Neural-network predictions for possibly hypothetical materials (not simulated directly).

| Crystal | Space group | Case | Functional | Result |
|---|---|---|---|---|
| LaPtRhGe2 | P4/nmm | - | ML-DFT (r2SCAN) | ρλ along the most favorable axis 14 ×10⁻¹⁶ Ω m² |
| SrF3 | R-3 | at 300 K | ML-r2SCAN+U | percentage of lattice thermal conductivity from wave-like tunnelling 22 |
| Fe4GeC2Sn | P-6m2 | - | ML-DFT (r2SCAN) | atomic volume 12 A^3/atom |
| Cs2Sn2S3 | C2/c | - | ML-r2SCAN+rVV10 and r2SCAN | Eb (electron polaron) 56 meV |